# Machine-learning estimates (not first-principles results)

1. copper indium zirconium sulfide (CuInZrS₃) (space group Cmcm, No. 63): ML-DFT (r2SCAN) m_e* 0.74 m_e
2. AuK₂S₃Al (space group R3̄m, No. 166): ML-DFT (r2SCAN) m_e* 0.52 m_e
3. Ca₄Mg[B₄O₆(OH)₆](SiO₃)₂ (space group C2/m, No. 12): ML-r²SCAN+rVV10 m_e* 0.56 m_e
4. radium gallium sulfide (RaGa₂S₄) (space group I422, No. 97): ML-r²SCAN+rVV10 m_e* 0.41 m_e
5. Cs3RbAu4 (space group P-3m1): ML-DFT (r2SCAN) m_e* 0.32 m_e
6. cesium silver neptunium telluride (Cs₂Ag₂NpTe₄) (space group C2/m, No. 12): ML-r²SCAN+rVV10 m_e* 4.2 m_e
7. strontium holmium tantalum oxide (Sr₂HoTaO₆) (space group Fm3̄m, No. 225): ML-r²SCAN+rVV10 m_e* 0.69 m_e
8. francium cadmium mercury sulfide (Fr₄CdHg₃S₆) (space group C2/m, No. 12): ML-r²SCAN+rVV10 m_e* 0.37 m_e
9. NiC₄N₂H₆Br₂ (space group P2₁/c, No. 14): ML-r²SCAN+rVV10 m_e* 12.8 m_e
10. C₈H₈N₄O₂S (space group Cc, No. 9): ML-r²SCAN, without spin-orbit coupling, over all directions m_e* 7.4 m_e
11. NiAs₂B₄O₁₀ (space group P2₁/c, No. 14): ML-r²SCAN+U m_e* 14.7 m_e
12. ScAsS₃ (space group Pnma, No. 62): ML-DFT (r2SCAN) m_e* 0.53 m_e